Properties predicted by machine learning for known or invented materials.

Compound  Space group  Functional  Mean interband ε2 from 800 to 2500 nm
LaCoGa  P-6m2  ML-r²SCAN  42.7
Ca2Mn2Zn3  C2/m  ML-r²SCAN  39.0
Co4AlSe8  F-43m  ML-r²SCAN  10.8
Zr2MnCoIr2Al2  Immm  ML-r²SCAN  27.1
AgHf4S8  R-3m  ML-r²SCAN  0.1
Ag3Np3Cl  Cmcm  ML-r²SCAN+rVV10  34.0
Ti3CrIn2N2  R3  ML-r²SCAN  34.1
Ti6Ga2N  I4/mmm  ML-r²SCAN  34.0